Ga on Ge's site in Al6Ge5 (R-3c) was studied in ML-DD-RSH-CAM (remark: further charges may be stable), where its transition level above valence band (0/-1) equals 0.00 eV.

Within ML-DD-RSH-CAM, Be substituting for Al in lithium aluminum diselenide (I-42d) (remark: further charges may be stable) is found to have a transition level above valence band (0/-1) of 1.17 eV.